the (100) C3H7O8Yb surface (P-1) (from the bulk band edges) was studied in ML-r²SCAN, where its E_vac − E_VBM equals 6.9 eV. The (11-20) surface of Li3ScF6 (P-3c1) (from the bulk band edges) was studied in ML-HSE06, where its E_vac − E_VBM equals 10.9 eV. Within ML-r²SCAN, the (001) Ag3Ho3GeP2S10 surface (Pnma) (from the bulk band edges) (remark: 4f levels left out) is found to have an E_vac − E_VBM of 6.0 eV. the (010) double perovskite PtZnLa2O6 surface (from the bulk band edges) was studied in ML-r²SCAN, where its E_vac − E_VBM equals 5.6 eV. Within ML-HSE06, the (001) Y2CaO4 surface (Pnma) (from the bulk band edges) is found to have an E_vac − E_VBM of 6.8 eV. Within ML-HSE06, the (10-10) surface of Sr5Nb4O15 (P-3c1) (from the bulk band edges) is found to have an E_vac − E_VBM of 6.8 eV. The (010) surface of Ca6AlGa3Fe2O15 (Ima2) (from the bulk band edges) was studied in ML-r²SCAN, where its E_vac − E_VBM equals 5.9 eV. Within ML-HSE06, the (01-12) ScF3 surface (R-3c) (from the bulk band edges) is found to have an E_vac − E_VBM of 12.1 eV. Within ML-HSE06, the (100) Zn2B2O5 surface (P21/c) (from the bulk band edges) is found to have an E_vac − E_VBM of 8.0 eV. Within ML-HSE06, the (110) WSnAg6Se8 surface (F-43m) (from the bulk band edges) is found to have an E_vac − E_VBM of 5.5 eV. Within ML-HSE06, the (10-1) Al3Ba2BS8 surface (Pm) (from the bulk band edges) is found to have an E_vac − E_VBM of 6.2 eV. Within ML-HSE06, the (110) surface of Ca8Zr9Ge3O32 (I-4) (from the bulk band edges) is found to have an E_vac − E_VBM of 6.8 eV. the (010) Rb2TeO4 surface (Pnma) (from the bulk band edges) was studied in ML-r²SCAN, where its E_vac − E_VBM equals 7.0 eV. Within ML-HSE06, the (110) surface of RbLiGd2S4 (Cmcm) (from the bulk band edges) is found to have an E_vac − E_VBM of 5.4 eV. The (10-1) surface of Pb2(PO4)Cl (P21/c) (from the bulk band edges) was studied in ML-HSE06, where its E_vac − E_VBM equals 7.1 eV. the (010) Mg2TeO surface (Cm) (from the bulk band edges) was studied in ML-r2SCAN+rVV10, where its E_vac − E_VBM equals 5.2 eV. the (001) NbMnO3F surface (Cm) (from the bulk band edges) was studied in ML-r2SCAN+U, where its E_vac − E_VBM equals 6.4 eV. Within ML-HSE06, the (001) VNaK2S4 surface (Fddd) (from the bulk band edges) is found to have an E_vac − E_VBM of 5.5 eV. The (100) surface of K4CuAgSb2 (C2/m) (from the bulk band edges) was studied in ML-r²SCAN, where its E_vac − E_VBM equals 2.0 eV. The (111) surface of Cs2RbLiP2O7 (C2/c) (from the bulk band edges) was studied in ML-r²SCAN, where its E_vac − E_VBM equals 4.8 eV. Within ML-r²SCAN, the (0001) surface of In6WO12 (R-3) (from the bulk band edges) is found to have an E_vac − E_VBM of 7.3 eV. Within ML-HSE06, the (100) Cu2C4N2H3SCl surface (P-1) (from the bulk band edges) is found to have an E_vac − E_VBM of 5.2 eV. the (0001) Lu4Ca3O9 surface (R32) (from the bulk band edges) was studied in ML-HSE06, where its E_vac − E_VBM equals 3.4 eV. Within ML-r²SCAN, the (0001) SnBaO3 surface (R3m) (from the bulk band edges) is found to have an E_vac − E_VBM of 4.6 eV. the (0001) Zr7Sr2O16 surface (R-3) (from the bulk band edges) was studied in ML-r²SCAN, where its E_vac − E_VBM equals 6.6 eV. the (10-11) Ba3BO3P surface (P63/mmc) (from the bulk band edges) was studied in ML-r²SCAN, where its E_vac − E_VBM equals 2.3 eV. Within ML-HSE06, the (100) TaInRa2O6 surface (Cmm2) (from the bulk band edges) is found to have an E_vac − E_VBM of 5.8 eV. Within ML-HSE06, the (110) surface of BaZn4S5 (P213) (from the bulk band edges) is found to have an E_vac − E_VBM of 6.1 eV. the (100) BiMnP2O8 surface (C2/c) (from the bulk band edges) was studied in ML-HSE06, where its E_vac − E_VBM equals 7.5 eV. Within ML-HSE06, the (33-1) Be3HgBr8 surface (Cc) (from the bulk band edges) is found to have an E_vac − E_VBM of 7.8 eV. the (301) Fe2La2BaO7 surface (P42/mnm) (from the bulk band edges) was studied in ML-HSE06, where its E_vac − E_VBM equals 5.4 eV. Within ML-HSE06, the (100) HfS surface (I41md) (from the bulk band edges) is found to have an E_vac − E_VBM of 4.0 eV.